Provenance: each value below was estimated by a machine-learned model emulating the named method, and none was calculated or measured. Some random noise has been added.

We report the ML-estimated r2SCAN film-substrate work of separation (including relaxation, with the impurity remaining on the surface where it is more stable) for the TiN(001)-on-RuSi(110) (caesium chloride structure) interface carrying an amount of Al equivalent to 0.29 ML (remark: not checked against measurements) as 1.1 J/m².
With exchange and correlation described by ML-estimated r2SCAN, the film-substrate work of separation (including relaxation, with the impurity remaining on the surface where it is more stable) for Ag(111) on Ni2B(112) (CuAl2 structure) with B at a coverage of 1/3 ML where the two meet (remark: not checked against measurements) is about 1.9 J/m2.
For the film-substrate work of separation (including relaxation, with the impurity remaining on the surface where it is more stable) for CoAl(110) in contact with V-ended aluminium diboride-type VB2(0001) across an interface containing a sheet density of 8.3e14 B atoms per cm² (remark: not checked against measurements), the ML-estimated r2SCAN value is 4.3 J/m2.
System: the K(110)-on-TaN-ended tungsten carbide-type TaN(10-11) interface carrying 3.2 atoms/nm² of Mg (remark: not checked against measurements); functional: ML-estimated r2SCAN; relaxed adhesion energy (work per area to split the interface, minimized over which surface keeps the impurity): 0.6 J/m².
With the ML-estimated r2SCAN+rVV10 functional, the interfacial work of separation (both surfaces relaxed, impurity retained by the one that binds it more strongly) for Os(0001) on Ga2O3(100) (β-gallia structure) with 1.4e15 B atoms per square centimetre where the two meet (remark: this method failed a lab check: a work of adhesion's change between two substrates) works out to about 1.31 J/m2.
In the ML-estimated r2SCAN description of the Rh(111)/LiGaO2(010) (β-NaFeO2 structure) interface with a sheet density of 1.1e15 Si atoms per cm² (remark: not checked against measurements), the interfacial work of separation (both surfaces relaxed, impurity retained by the one that binds it more strongly) is about 1.3 J/m².
Note on Tl(0001)/TiC(001) (rock salt structure) with 1.1e15 N atoms per square centimetre between film and substrate (remark: this method has passed no lab check, and failed one on pairs that react): work of separation after relaxation with ML-estimated r2SCAN+rVV10 is 0.62 J/m².
Checked the ML-estimated r2SCAN relaxed adhesion energy (work per area to split the interface, minimized over which surface keeps the impurity) for the interface between Pt(111) and ZrO2(001) (tetragonal zirconia structure) containing B impurities at 9.0e14 cm⁻² (remark: not checked against measurements) and got 1.70 J/m².
Q: What is the ML-estimated r2SCAN+rVV10 work of separation (relaxed separated slabs minus the joined interface, per unit area, with the impurity on its preferred side) for an interface holding 2.2e14 atoms/cm² of Cr between Cr(110) and LaScO3(100) (orthorhombic perovskite structure) (remark: this method failed a lab check: a work of adhesion's change between two substrates)? A: 1.7 J/m2.
Applied to the Pt(001)/SiO2(101) (α-cristobalite structure) stack with C impurities at 4.9e14 cm⁻² between the layers (remark: not checked against measurements), ML-estimated r2SCAN gives the relaxed adhesion energy (work per area to split the interface, minimized over which surface keeps the impurity) as 0.03 J/m2.
For the film-substrate work of separation (including relaxation, with the impurity remaining on the surface where it is more stable) for Ag(111)/pseudobrookite-type Ta3N5(110) with 8.9 N atoms per square nanometre between film and substrate (remark: this method failed its lab check), the ML-estimated r2SCAN+rVV10 value is 0.3 J/m².
The predicted work of separation after relaxation for the interface between Mo(110) and BaO-ended cubic perovskite-type BaTiO3(001) containing 4.7 atoms/nm² of Mn (remark: not checked against measurements), using ML-estimated r2SCAN, is about 1.6 J/m².
This section concerns TiN(001) bonded to Mo-ended CuAl2-type Mo2B(001) with 8.2e14 atoms/cm² of Mg in between (remark: this method has passed no lab check, and failed one on pairs that react), whose impurity-modified work of separation in ML-estimated r2SCAN+rVV10 is 2.06 J/m².
ML-estimated r2SCAN predicts the relaxed separation work for Au(111) in contact with Ti-ended 211 MAX-type Ti2SC(0001) across an interface containing S at 6.5 atoms per nm² (remark: not checked against measurements) to be 0.4 J/m2.
Using ML-estimated r2SCAN+rVV10, we find that the relaxed separation work for Au(111) in contact with NbC(110) (rock salt structure) across an interface containing an amount of Cl equivalent to 0.92 ML (remark: this method has passed no lab check, and failed one on pairs that react) is 1.2 J/m².
The ML-estimated r2SCAN+rVV10 result for the work of adhesion (energy per area to part the interface into relaxed surfaces, leaving the impurity where the energy is lower) of the interface between Ni(001) and MgTiO3(10-14) (ilmenite structure) containing S at a dose of 6.7e14 cm^-2 (remark: this method failed a lab check: a work of adhesion's change between two substrates) is 0.23 J/m2.
At the ML-estimated r2SCAN level, the relaxed separation work (lower of the values for leaving the impurity on the film or on the substrate) for Au(001) on VB(111) (CrB structure) with B at a coverage of 1.00 ML where the two meet (remark: not checked against measurements) is 2.32 J/m2.
